README: all listed values are machine-learned estimates of what the stated method would give and should not be cited as calculations or measurements. Some random noise has been added.

Next is fluorite-type CoSi2(111) coated with NiAl(110), with 8.2 atoms/nm² of O at the boundary (remark: this method has passed no lab check, and failed one on pairs that react), where ML-predicted r2SCAN+rVV10 puts the separation energy per unit area (after relaxation, impurity kept on the side that minimizes the energy) at about 1.74 J/m2.
Result for the Mn-on-Si substitution adjacent to interstitial Pt in Si (Fd-3m), ML-predicted HSE06 level, association energy (energy released on pairing, with all species neutral): 3.1 eV.
Checked the ML-predicted HSE06 pairwise binding energy for a single Mo interstitial next to substitutional In on the Sc site in Sc2O3 (Ia-3) (remark: all defects neutral) and got 0.5 eV.
[ML-predicted r2SCAN] The energy of segregation (dopant at the optimal interface site minus dopant in the semiconductor) for a single O interstitial at the interface between amorphous Al2O3 and Si3Ge(001) (remark: an idealized interface; a learned potential made the glass) is -1.9 eV.
According to ML-predicted r2SCAN+rVV10, the relaxed work of separation (impurity left on the energetically preferred surface) for Ru(0001) in contact with ZrC(110) (rock salt structure) across an interface containing 1.3e15 atoms/cm² of C (remark: this method has passed no lab check, and failed one on pairs that react) equals 3.8 J/m².
System: the nearest-neighbour pair of a single Sc atom replacing Ge and a single In atom replacing Ge in SiGe; functional: ML-predicted HSE06; pair binding energy (neutral charge states, negative if unbound): 0.4 eV.
Entry for substitutional Ca immediately neighbouring one Te atom in place of a host Ge atom in Ge (remark: all defects neutral): ML-predicted HSE06 pair binding energy = about 2.38 eV.
Note on the nearest-neighbour configuration of the Fe_i defect and Ni substituting for Ga in GaN: pair binding energy (energy of the isolated neutral defects minus that of the neutral pair) with ML-predicted HSE06 is 2.7 eV.
The pairwise binding energy that ML-predicted HSE06 assigns to a single Se atom replacing C in the first coordination shell of Y on a host lattice site in C (remark: all defects neutral) is 5.1 eV.
Q: What is the ML-predicted r2SCAN+rVV10 work of separation (relaxed, with the impurity staying on whichever surface gives the lower energy) for the Rh(111)-on-rock salt-type LiF(110) interface carrying Si at an areal density of 3.8 nm^-2 (remark: this method failed a lab check: a work of adhesion's change between two substrates)? A: 0.95 J/m².
The segregation energy (dopant energy at the best interface site minus that inside the semiconductor) obtained with ML-predicted r2SCAN for a single Si atom replacing Ge at the interface that Ge(001) forms with Cr (remark: an idealized interface) is -0.2 eV.
The ML-predicted HSE06 pair binding energy (neutral charge states, negative if unbound) for an extra O atom between lattice sites in the first coordination shell of a single B atom replacing Hf in HfSiO4 (I41/amd) is 1.4 eV.
We consider Mo3Ge on SiGe(110) with an extra Mn atom between lattice sites at the interface (remark: an idealized interface), for which the ML-predicted r2SCAN dopant segregation energy (best interface site relative to the semiconductor interior, negative if the interface is preferred) is about -2.9 eV.
For the neutral binding energy (referenced to the two isolated neutral defects, positive if pairing is favoured) of silicon with substitutional Cd sitting right next to a single O interstitial, ML-predicted HSE06 yields 0.6 eV.
The pairing energy (isolated neutral defects minus neutral pair, positive if bound) for a single N vacancy and Pt occupying one Si site side by side in β-Si3N4, according to ML-predicted HSE06, is 6.5 eV.
The segregation energy (negative when the best interface site is more stable than a site inside the semiconductor) for an extra Ta atom between lattice sites at the junction of Ru (hcp) and Ge(111) (remark: an idealized interface), according to ML-predicted r2SCAN, is -3.78 eV.
